All values below are estimates from a machine-learned model of what the named method would give, not calculations or measurements. Some random noise has been added.

ML-r2SCAN+rVV10 | In(101) deposited over 7.4e14 H atoms per square centimetre on TiSi-ended Ti5Si3(10-11) (Mn5Si3 structure) (remark: this method has passed no lab check, and failed one on pairs that react) | work of separation | about 1.5 J/m2
The neutral-pair binding energy obtained with ML-HSE06 for an extra Fe atom between lattice sites adjacent to substitutional In in germanium is 0.5 eV.
Q: What is the ML-HSE06 association energy (energy released on pairing, with all species neutral) for the 1NN complex of the F_C substitutional defect with an extra Al atom between lattice sites in SiC (P63mc)? A: 2.31 eV.
The ML-r2SCAN+rVV10 relaxed work of separation (impurity left on the energetically preferred surface) for Rh(111) deposited over an amount of F equivalent to 0.60 ML on TiN(001) (rock salt structure) (remark: this method has passed no lab check, and failed one on pairs that react) is 0.7 J/m2.
At the ML-HSE06 level, the binding energy (cost of moving the two defects far apart, all species neutral) for a single S atom replacing Ge in the first coordination shell of Co at an interstitial site in SiGe (F-43m) is 1.4 eV.
Question: For a defect pair in 4H-SiC with the H_C substitutional defect next to Na at an interstitial site, what is the pair stabilization energy (energy saved by combining two neutral defects into a neutral complex) in ML-HSE06? Answer: 3.06 eV.
Method: ML-HSE06; property: interstitial trapping energy (energy before capture minus energy after, neutral charge states throughout); structure: interstitial Zn bound to a dopant-vacancy complex of composition NV in germanium; value: 4.4 eV.
Going by ML-HSE06, the defect binding energy (pair and separate parts all uncharged, positive means bound) for an extra Ru atom between lattice sites next to substitutional Si in germanium should be about 0.1 eV.
The binding energy (energy released when two neutral defects form a neutral pair) that ML-HSE06 assigns to interstitial Li immediately neighbouring the Br_As substitutional defect in zinc-blende AlAs is 0.2 eV.
For reference, the ML-HSE06 association energy (energy released on pairing, with all species neutral) for one C atom adsorbed on the sheet directly beside the Pd adatom in monolayer WSe2 is 1.42 eV.
System: Hf substituting for In next to Ta at an interstitial site in InGaZnO4 (P2/m) (remark: all defects neutral); functional: ML-HSE06; defect-defect binding energy: -0.4 eV.
For the defect-pair binding energy (all species neutral, positive for attraction) for the F-on-C substitution in the first coordination shell of interstitial Cl in diamond, the ML-HSE06 value is about 8.6 eV.
